Al6 O14 Sr5 in Cmc2_1 | ML-PBE0 (remark: without LO-TO splitting) | maximum zone-center phonon frequency (no LO-TO splitting) 903 cm⁻¹